Output of a DFT surrogate for known or invented materials (not first-principles results).

With ML-DFT (r2SCAN), we obtain for Na3SF [Im-3] a mean electron effective mass of 0.36 m_e.

With ML-r2SCAN+rVV10, we obtain for RbNaHg2Cl6 [R-3] a mean electron effective mass of 0.63 m_e.

With ML-DFT (r2SCAN), we obtain for CaLa2IrO6 [P21/c] a mean electron effective mass of 8.9 m_e.

Calculations on Os$_{2}$SrLi$_{2}$O$_{7}$ [#139] with ML-r2SCAN+U yield a mean electron effective mass of 0.85 m_e.

Calculations on EuRbAsS$_{3}$ [#14] with ML-r2SCAN+rVV10 yield a mean electron effective mass of 1.27 m_e.

With ML-r2SCAN+rVV10, we obtain for LaHIBr [#160] a mean electron effective mass of 2.69 m_e.

With ML-DFT (r2SCAN), we obtain for Co$_{2}$H$_{4}$BrClO$_{4}$ [#2] a mean electron effective mass of 23.9 m_e.

Calculations on Ag$_{2}$Fe$_{5}$Be$_{3}$Ge$_{3}$O$_{18}$ [#8] with ML-r2SCAN+U yield a mean electron effective mass of 11.0 m_e.

With ML-DFT (r2SCAN), we obtain for EuCaH$_{2}$Br$_{2}$ [#5] a mean electron effective mass of 0.80 m_e.

With ML-DFT (r2SCAN), we obtain for CrSrO$_{2}$ [#14] a mean electron effective mass of 1.28 m_e.

Calculations on Sn2OClF [C2/m] with ML-r2SCAN+rVV10 yield a mean electron effective mass of 0.60 m_e.

With ML-r2SCAN+rVV10, we obtain for CdTlCsSe$_{2}$ [#12] a mean electron effective mass of 0.40 m_e.